Estimates from a network trained on simulations for known or invented materials (not simulated directly)

ML-r2SCAN run on LaCrOS2 in Pbcm finished: highest polar longitudinal frequency = 584 cm-1